ML estimates (not calculations):

Y2Sn2S7 (space group Fd-3m, no. 227), Sn self-interstitial (Sn_i) by ML-r2SCAN with HSE06 band edges (remark: further charges may be stable) -> (+/0) charge transition level above the VBM 1.34 eV
ordered Mg0.125Zn0.875O (space group Cm, no. 8), O-site Br (Br_O) by ML-r2SCAN with HSE06 band edges (remark: further charges may be stable) -> (+/0) charge transition level above the VBM 2.78 eV
ordered CdSe0.2S0.8 (space group P21, no. 4), Cd on the S site (Cd_S) by ML-DD-RSH-CAM (remark: further charges may be stable) -> (+/0) charge transition level above the VBM 2.18 eV
BiCuO2 (space group P21/m, no. 11), Bi-site Gd (Gd_Bi) by ML-HSE06 (remark: further charges may be stable; 4f levels left out) -> (+/0) charge transition level above the VBM 0.11 eV
ordered In0.75Al0.25As (space group P-43m, no. 215), In-site Cr (Cr_In) by ML-r2SCAN+rVV10 with HSE06 band edges (remark: further charges may be stable) -> (+/0) charge transition level above the VBM 0.25 eV
BaCuScTe2Se (space group Cmcm), Mg on Cu's site by ML-HSE06 (remark: further charges may be stable) -> (+/0) charge transition level above the VBM 0.99 eV
C2H10Cr2N2O7 (space group C2/c, no. 15), C-site Al (Al_C) by ML-HSE06 (remark: further charges may be stable) -> (+/0) charge transition level above the VBM 1.66 eV
MgS (space group Fm-3m, no. 225), Mg-site La (La_Mg) by ML-r2SCAN with HSE06 band edges (remark: further charges may be stable) -> (+/0) charge transition level above the VBM 3.64 eV
ordered Mg0.5Zn0.5Se (space group R3m, no. 160), Zn on the Se site (Zn_Se) by ML-HSE06 (remark: further charges may be stable) -> (+/0) charge transition level above the VBM 1.83 eV
RbK2Ho(VO4)2 (space group P-3m1, no. 164), vacant O site (Va_O) by ML-HSE06 (remark: further charges may be stable; 4f levels left out) -> (+/0) charge transition level above the VBM 4.13 eV
PdS (space group P42/m, no. 84), S-site P (P_S) by ML-r2SCAN with HSE06 band edges (remark: further charges may be stable) -> (+/0) charge transition level above the VBM 0.59 eV
Sr(IO3)2·H2O (space group C2/c), Cl on O's site by ML-r2SCAN with HSE06 band edges (remark: further charges may be stable) -> (+/0) charge transition level above the VBM 2.74 eV
CaMgP3O2N5 (space group P21/c, no. 14), vacant N site (Va_N) by ML-r2SCAN with HSE06 band edges (remark: further charges may be stable) -> (+/0) charge transition level above the VBM 3.01 eV
Tl2YNpO6 (space group Fm-3m, no. 225), H in an interstitial position (H_i) by ML-DD-RSH-CAM (remark: further charges may be stable) -> (+/0) charge transition level above the VBM 1.39 eV
SbVO5 (space group P63/mmc, no. 194), O self-interstitial (O_i) by ML-HSE06 (remark: further charges may be stable) -> (+/0) charge transition level above the VBM 1.73 eV
Al2W3O12 (space group Pbcn), Br on O's site by ML-r2SCAN with HSE06 band edges (remark: further charges may be stable) -> (+/0) charge transition level above the VBM 3.91 eV
VBO2 (space group I-42d, no. 122), vanadium-site Si (Si_V) by ML-r2SCAN with HSE06 band edges (remark: further charges may be stable) -> (+/0) charge transition level above the VBM 1.52 eV
Rb2Li4S3 (space group C2/m, no. 12), Li-site Fe (Fe_Li) by ML-r2SCAN with HSE06 band edges (remark: further charges may be stable) -> (+/0) charge transition level above the VBM 2.49 eV
YAsO4 (space group P-1), O vacancy by ML-DD-RSH-CAM (remark: further charges may be stable) -> (+/0) charge transition level above the VBM 3.41 eV
ZnAl10O16 (space group R3m, no. 160), Zn-site vanadium by ML-HSE06 (remark: further charges may be stable) -> (+/0) charge transition level above the VBM 4.20 eV
Na2Te (space group Fm-3m, no. 225), Te-site Bi (Bi_Te) by ML-r2SCAN+rVV10 with HSE06 band edges (remark: further charges may be stable) -> (+/0) charge transition level above the VBM 0.55 eV
MgO2 (space group Pa-3), Se on O's site by ML-r2SCAN with HSE06 band edges (remark: further charges may be stable) -> (+/0) charge transition level above the VBM 1.54 eV
ordered Mg0.2Cd0.8S (space group I-4, no. 82), Cd-site Li (Li_Cd) by ML-r2SCAN+rVV10 with HSE06 band edges (remark: further charges may be stable) -> (+/0) charge transition level above the VBM 0.30 eV
Ca9ScFeSi3O6 (space group P21/c, no. 14), O-site Cl (Cl_O) by ML-r2SCAN with HSE06 band edges (remark: further charges may be stable) -> (+/0) charge transition level above the VBM 0.63 eV